Machine-learning estimates, not calculations

Compound; Functional; W_sep [J/m²]
Ta2AlC(0001)/Mo2C(010) interface; ML-predicted r2SCAN+rVV10; 5.4